crystal & space group & functional & result \\
\hline
MgSn$_{2}$SeO$_{2}$ & No. 36 & ML-DFT-HSE06 & high-frequency dielectric constant ε$_{∞}$ 6.46 \\
AgNaTiO3 & C2/c & ML-DFT-r2SCAN & high-frequency dielectric constant ε$_{∞}$ 4.50 \\
MgTaVIr$_{3}$Sb$_{3}$ & No. 2 & ML-DFT-r2SCAN & ε$_{∞}$ (r2SCAN) 19.3 \\
Tm$_{3}$CrO$_{6}$ & No. 148 & ML-DFT-r2SCAN & ε$_{∞}$ (r2SCAN) 4.14 \\
KMn(SeO$_{3}$)F & No. 188 & ML-r2SCAN+U and HSE06 & high-frequency dielectric constant ε$_{∞}$ 2.60 \\
GaAg6Bi2B3O12 & P-1 & ML-r2SCAN and HSE06 & high-frequency dielectric constant ε$_{∞}$ 4.54 \\
Ba2LaSb3Te8 & C2/m & ML-DFT-r2SCAN & high-frequency dielectric constant ε$_{∞}$ 13.3 \\
Ca$_{4}$Hf$_{3}$ZrAl$_{12}$N$_{20}$ & No. 2 & ML-DFT-r2SCAN & ε$_{∞}$ (r2SCAN) 5.43 \\
GaFeBr3Cl3 & P-6m2 & ML-r2SCAN+U+rVV10 and HSE06 & high-frequency dielectric constant ε$_{∞}$ 3.53 \\
Cs$_{3}$Ac$_{6}$TlSb$_{4}$Te$_{6}$ & No. 9 & ML-r2SCAN and r2SCAN+rVV10 & high-frequency dielectric constant ε$_{∞}$ 8.3 \\
TiSn$_{3}$Pb$_{12}$O$_{25}$ & No. 75 & ML-DFT-HSE06 & high-frequency dielectric constant ε$_{∞}$ 5.37 \\
La2Mo2O7 & I41/a & ML-r2SCAN+U and HSE06 & high-frequency dielectric constant ε$_{∞}$ 5.96 \\
Na$_{3}$Ir(CN)$_{6}$ & No. 14 & ML-DFT-r2SCAN & high-frequency dielectric constant ε$_{∞}$ 2.40 \\
CsSrGaH$_{5}$ & No. 139 & ML-DFT-r2SCAN & high-frequency dielectric constant ε$_{∞}$ 3.72 \\
Rb$_{2}$ZrP$_{2}$ & No. 72 & ML-DFT-r2SCAN & high-frequency dielectric constant ε$_{∞}$ 5.61 \\
In$_{2}$ZrF$_{11}$ & No. 72 & ML-DFT-HSE06 & high-frequency dielectric constant ε$_{∞}$ 2.37 \\